# Predictions of a model fitted to DFT for real and hypothetical materials (not simulated directly)

ML-r2SCAN gives VNi2Ga in contact with CdS(10-10) an energy per unit interface area of 0.5 J m-2.
ML-r2SCAN predicts that Zr3Ga2 in contact with Si(001), with Mo segregation has an energy per unit interface area of 0.1 J m-2.
ML-r2SCAN predicts that PdSn3 in contact with CdTe(110) has an energy per unit interface area of 0.5 J m-2.
ML-r2SCAN predicts that Hf2Si on GaSb(001) has an energy per unit interface area of 0.9 J m-2.
ML-r2SCAN predicts that ZrGe in contact with SiGe(110) has an energy per unit interface area of 1.1 J m-2.
ML-r2SCAN predicts that Ti2Cu3 in contact with Ge(001) has an energy per unit interface area of -0.3 J m-2.
ML-r2SCAN predicts that Pt3Pb in contact with α-Ga2O3(0001) has an energy per unit interface area of 1.1 J m-2.
ML-r2SCAN gives CaBi2 in contact with GaN(000-1) an energy per unit interface area of 0.8 J m-2.
ML-r2SCAN predicts that YCu5 in contact with CdSe(10-10) has an energy per unit interface area of -0.3 J m-2.
ML-r2SCAN gives AuPb2 on SiGe(110) an energy per unit interface area of 0.7 J m-2.
ML-r2SCAN predicts that V5Si3 on AlN(0001) has an energy per unit interface area of 3.0 J m-2.
ML-r2SCAN gives Bi in contact with Ga2AsP(001) an energy per unit interface area of 0.7 J m-2.